Crystal	Symmetry	Method	Resistivity ρ at 300 K [μΩ·cm]
MnCu₄S₂O₂	R3m	ML-r2SCAN	76
In₄Pb₃Se	I-42m	ML-PBEsol + spin-orbit coupling	94
Ti4C3	R3m	ML-PBEsol + spin-orbit coupling	41.0
LuIrIn₂	P4/nmm	ML-r2SCAN	19.5
Sc₃Ni₂Sn₂Ge₂Rh₂	Cmmm	ML-r2SCAN	40.4
Ca₂Ir₂Cu	Immm	ML-PBEsol + spin-orbit coupling	11.8
Ni2Pd6Te	C2/m	ML-r2SCAN	25.3
La₂PdN	Cmcm	ML-r2SCAN	56
Li₂AgAl	F-43m	ML-r2SCAN	6.3
Ca₇Al₂GaGe	P2₁/c	ML-r2SCAN	128
maslovite (BiPtTe)	-	ML-r2SCAN	34.2
La10Tl4O3	I4/mmm	ML-PBEsol	61
Ag₄Zn₂Al	Cmmm	ML-PBEsol	7.9
V3W2Ru	P4/mmm	ML-r2SCAN	9.6
Zr₄Nb₄N₇	P-3m1	ML-PBEsol	34.2
Mg₆Zr₁₀Ga₂N₁₃	Fm-3m	ML-r2SCAN	50
ZrNi₂Rh	Cmcm	ML-r2SCAN	20.1
Mg₃Rh₂Cd₃	P-62m	ML-r2SCAN	11.8
Pd₅SnGa	P4/mmm	ML-PBEsol + spin-orbit coupling	9.0
RbNbO₂	C2/m	ML-PBEsol	36.5
TiHfB	Cmcm	ML-r2SCAN	32.9
EuAsGe	Imm2	ML-PBEsol	56
Al₁₀FeCo₆Cu	P6/m	ML-r2SCAN	19.1
Y₄PNSe₂	P2/m	ML-r2SCAN	35.4
Y2PtGa3	Cm	ML-r2SCAN	40.3
La₂YSi₂	P4/mbm	ML-r2SCAN	108
HoMgFe₄B₈Au	P1	ML-r2SCAN	75
PdCd	P6₃/mmc	ML-r2SCAN	4.53
PrSc₇Sb₆Se₂	Immm	ML-r2SCAN	27.6
Mn5Cd2Si	I4/mmm	ML-r2SCAN	44.8
Hf₃ZrZn₄Ru₄Rh₄	Pmmm	ML-r2SCAN	11.7
FeAl₂Te	P4/nmm	ML-r2SCAN	63